Approximate values from a learned model for real and hypothetical materials:

Crystal	Space group	System	Method	Remark	Result
La	Fm-3m	dilute Ti solute	ML-r²SCAN	-	heat of solution from its element 0.9 eV
monoclinic Y15Fe2Ni3Ir5	No. 12	-	ML-r²SCAN	-	plasma frequency 1.6 eV
CuAu(101)–Hf-terminated SrHfO3(101) interface	-	-	ML-r2SCAN+rVV10 with HSE06 band edges	-	electron barrier 2.9 eV
tetragonal HfNbNi2	No. 129	-	ML-r²SCAN	-	formation energy -0.3 eV/atom
trigonal Cs2Na4UO6	No. 164	-	ML-r²SCAN	-	estimated band gap 2.3 eV
SrTiO3(110) grown on HfSi(001)	-	-	ML-r2SCAN+rVV10	this method failed a lab check	work of separation 1.8 J/m²
orthorhombic Ta6O(011) slab	No. 70	-	ML-PBEsol	-	surface energy 2.7 J/m2
monoclinic Lu2RuO5	No. 14	-	ML-r²SCAN	-	estimated band gap 0.4 eV
rhombohedral CaHf3N4(11-26) slab	No. 166	-	ML-r²SCAN	-	surface energy 1.8 J/m2
amorphous Ag53Si27Ti20 oxide	-	-	ML-r2SCAN with HSE06's shift	a learned potential made the glass; this method failed a lab check	estimated Tauc gap 3.5 eV
Pd(111)–Ti2N(110) interface	-	-	ML-r2SCAN+rVV10	this method failed a lab check	work of separation 4.4 J/m²
amorphous Se24Ge8Sb7S61	-	-	an ML model of a learned potential	-	density 3.0 g/cm³